# A fitted model's guesses for known or invented materials

| Compound | Theory | Predicted E_g(first layer) [eV] |
|---|---|---|
| ZnTe–MgTe heterointerface, strained to GaAs (110) | ML-HSE06 with spin–orbit coupling | 1.40 |
| In0.375Ga0.625As0.8125P0.1875–GaSb0.0625As0.9375 heterointerface, strained to GaP (110) | ML-HSE06 with spin–orbit coupling | 0.77 |